Neural-network predictions for possibly hypothetical materials.

| compound | functional | remark | band offset CBM(second layer) − CBM(first layer) [eV] |
|---|---|---|---|
| CdS$_{1-x}$Te$_x$ (x = 0.3125)–Al$_x$Ga$_{1-x}$Sb (x = 0.625) heterointerface on InAs(110) | ML-HSE06 + spin-orbit coupling | this method failed a lab check | 1.1 |
| AlAs0.625Sb0.375/AlAs0.875Sb0.125 on InP(001) | ML-HSE06 + spin-orbit coupling | this method failed a lab check | -0.2 |
| Al$_x$Ga$_{1-x}$As (x = 0.375)–AlAs$_{1-x}$Sb$_x$ (x = 0.6875) heterointerface on InAs(001) | ML-HSE06 + spin-orbit coupling | this method failed a lab check | 0.7 |
| Al$_x$Ga$_{1-x}$As (x = 0.125)–Cd$_x$Mg$_{1-x}$S (x = 0.375) heterointerface on ZnSe(001) | ML-HSE06 + spin-orbit coupling | this method failed a lab check | -0.1 |
| Si0.5Ge0.5/Ge on Si0.75Ge0.25(001) | ML-HSE06 + spin-orbit coupling | this method failed a lab check | 0.2 |
| In0.875Ga0.125As/AlSb on InP(110) | ML-HSE06 + spin-orbit coupling | this method failed a lab check | 0.8 |
| MgS$_{1-x}$Te$_x$ (x = 0.125)–Al$_{0.1875}$Ga$_{0.8125}$As$_{0.5}$P$_{0.375}$Sb$_{0.125}$ heterointerface on Ge(110) | ML-HSE06 + spin-orbit coupling | this method failed a lab check | -0.2 |
| In$_x$Al$_{1-x}$As (x = 0.6875)–In$_{0.5625}$Ga$_{0.4375}$As$_{0.625}$P$_{0.375}$ heterointerface on Hg$_{0.375}$Zn$_{0.625}$Se(001) | ML-HSE06 + spin-orbit coupling | this method failed a lab check | -0.1 |